Surrogate-model predictions for possibly hypothetical materials (not first-principles results)

ML-r²SCAN+rVV10 with HSE06 band edges predicts that Pnma PtSi(011) on P42/mnm MgH2(100) (remark: this method failed a lab check) has an n-type barrier height of 1.74 eV.
an ML model of a dielectric-dependent hybrid + spin-orbit coupling gives the junction between β-AlGaO3 and β-Al0.25In0.25Ga1.5O3, pseudomorphic on β-Al1.25Ga0.75O3(001) (remark: this method failed a lab check) a VBO (β-AlGaO3 relative to β-Al0.25In0.25Ga1.5O3) of -0.20 eV.